* trigonal SrMg2Bi2(0001) grown on monoclinic MgV2O6(10-1): ML-r2SCAN+rVV10 with HSE06 band edges VBO (film − the substrate) 3.95 eV
* I-42d SiO2(101) on C2/m In2Si2O7(110): ML-r2SCAN+rVV10 with HSE06 band edges VBO (film − the substrate) -0.14 eV